Task: estimate the ML-HSE06 result for RbLiY2O4(110) surface (Cmcm) (from the bulk band edges).
Answer: E_vac − E_VBM 4.9 eV

Task: estimate the ML-r²SCAN result for KPtGaO4(110) surface (Imma) (from the bulk band edges).
Answer: E_vac − E_VBM 4.7 eV

Q: What does ML-HSE06 give for Na2MoO3S(001) surface (C2/m) (from the bulk band edges)?
A: The E_vac − E_VBM is 6.9 eV.

Task: estimate the ML-HSE06 result for the (110) surface of Ba2Cd(BO3)2 (Ccce) (from the bulk band edges).
Answer: E_vac − E_VBM 5.5 eV